Estimates for ideal, clean interfaces

LaMg₃(111) on MgAg(110) / ML-predicted r2SCAN+rVV10 / ideal work of separation 1.81 J/m²
cubic TaN(100) on LaMg₂(111) / ML-predicted r2SCAN+rVV10 / ideal work of separation 2.15 J/m²
CoSi(110) on HfN(100) / ML-predicted r2SCAN+rVV10 / ideal work of separation 2.35 J/m²
Os(0001) on a WSi-terminated W₅Si₃(110) (W5Si3 structure) substrate / ML-predicted r2SCAN+rVV10 (remark: this method has passed no lab check, and failed one on pairs that react) / ideal work of separation 5.08 J/m²